Estimates only: a machine-learned model predicted what each named method would give, and no value below is a calculation or measurement. Some random noise has been added.

The table lists the ML-predicted r2SCAN segregation energy (dopant energy at the best interface site minus that inside the semiconductor) for VN on Si(110) with Se substituting for Si at the interface (remark: an idealized interface) as about -1.31 eV.
The entry for substitutional Se on the Si site at the plane of contact between amorphous La0.8Si0.2O1.6 and Si(001) (remark: an idealized interface; a learned potential made the glass) records the ML-predicted r2SCAN interface segregation energy (lowest-energy interface site minus semiconductor bulk site) as -0.16 eV.
In the case of Bi substituting for Si at an interface site in the LaCu2/Si(111) stack (remark: an idealized interface), the energy of segregation (dopant at the optimal interface site minus dopant in the semiconductor) from ML-predicted r2SCAN is about -1.6 eV.
The dopant segregation energy (positive if the dopant prefers the semiconductor interior to every interface site) obtained with ML-predicted r2SCAN for C on the Ge sublattice at the interface of Ge(001) with an overlayer of ZrGe2 (C49) (remark: an idealized interface) is 0.07 eV.
System: interstitial Cl at the interface of SiGe(110) with an overlayer of C49-TiSi2 (remark: an idealized interface); functional: ML-predicted r2SCAN; best-site segregation energy: -2.0 eV.
ML-predicted r2SCAN | the W_i defect at the junction of TiB2 (AlB2 type) and Si(111) (remark: an idealized interface) | minimum segregation energy (interface minus semiconductor interior, at the most favourable site) | about -2.4 eV
Here the segregation energy (negative when the best interface site is more stable than a site inside the semiconductor) for an interstitial vanadium atom at the interface of ScNi2Ga on Ge(001) (remark: an idealized interface) is given by ML-predicted r2SCAN as about -2.03 eV.
The dopant segregation energy for an extra Cl atom between lattice sites at the buried interface of Mg-covered Si(110) (remark: an idealized interface), according to ML-predicted r2SCAN, is -5.2 eV.
The solute segregation energy (energy with the dopant at its preferred interface site less that with it in the semiconductor) obtained with ML-predicted r2SCAN for an interface between Y2Au and Si(001) containing Pd at an interstitial site (remark: an idealized interface) is about -2.1 eV.
With exchange and correlation described by ML-predicted r2SCAN, the interfacial segregation energy (energy at the preferred interface site, taking the semiconductor interior as zero) for a single Fe interstitial placed at the Lu3Si5 (AlB2 type with ordered vacancies)-on-Ge(111) interface (remark: an idealized interface) is about -3.0 eV.
The ML-predicted r2SCAN number for the segregation energy (minimum dopant energy over interface sites minus its energy within the semiconductor) of substitutional N on the Si site at the Ga (α-gallium)/Si(111) interface (remark: an idealized interface) is -1.74 eV.
What does ML-predicted r2SCAN give for the bulk-to-interface transfer energy (dopant energy at the best interface site minus that in the semiconductor) of N at a site normally held by Si at the interface between K (bcc) and Si(001) (remark: an idealized interface)? -2.1 eV.
ML-predicted r2SCAN puts the best-site segregation energy for an extra Hf atom between lattice sites at the buried interface of VSi2 (CrSi2 type)-covered Ge(110) (remark: an idealized interface) at -3.41 eV.
For interstitial Mn at the Si(110) face beneath a layer of Sn (remark: an idealized interface), we find the ML-predicted r2SCAN interfacial segregation energy (energy at the preferred interface site, taking the semiconductor interior as zero) to be -1.7 eV.
The ML-predicted r2SCAN prediction for the segregation energy of Pd at an interstitial site at the interface of Zr5Si3 on Si(111) (remark: an idealized interface) is -1.5 eV.
